ML estimates for materials that may not exist.

[ML-r2SCAN+rVV10] amorphous B nitride (remark: a learned potential made the glass): material density = 2.93 g/cm³
[ML-r2SCAN meta-GGA] cobalt-nickel-titanium metallic glass (49 at.% Co, 39 at.% Ni and 12 at.% Ti) (remark: a learned potential made the glass): material density = 8.38 g/cm³
[ML-r2SCAN+rVV10] amorphous gallium-germanium-antimony-selenium (8 at.% Ga, 14 at.% Ge, 12 at.% Sb and 66 at.% Se) (remark: a learned potential made the glass): material density = 4.58 g/cm³
[ML-r2SCAN+rVV10] amorphous antimony-tellurium-sulfur (67 at.% Sb, 23 at.% Te and 10 at.% S) (remark: a learned potential made the glass): material density = 5.82 g/cm³
[ML-r2SCAN+rVV10] amorphous tantalum-germanium-arsenic-selenium (33 at.% Ta, 27 at.% Ge, 19 at.% As and 21 at.% Se) (remark: a learned potential made the glass): material density = 8.70 g/cm³
[ML-r2SCAN+rVV10] amorphous Bi84Nb12Pb4 oxide (remark: a learned potential made the glass): material density = 7.99 g/cm³
[ML-r2SCAN+rVV10] amorphous Te71Ba29 oxide (remark: a learned potential made the glass): material density = 5.35 g/cm³
[ML-r2SCAN+rVV10] amorphous Al62Mg23Mo15 oxide (remark: a learned potential made the glass): material density = 3.71 g/cm³
[ML-r2SCAN+rVV10] a-Al18.7Y9.5Ta8.4O63.4 (remark: a learned potential made the glass): material density = 5.28 g/cm³
[ML-r2SCAN+rVV10] a-Y23Ti14.1O62.8 (remark: a learned potential made the glass): material density = 4.78 g/cm³
[ML-r2SCAN+rVV10] a-Hf14.8Ta11Ti5.7O68.5 (remark: a learned potential made the glass): material density = 7.95 g/cm³
[ML-r2SCAN+rVV10] amorphous germanium-tellurium-sulfur (22 at.% Ge, 68 at.% Te and 10 at.% S) (remark: a learned potential made the glass): material density = 5.15 g/cm³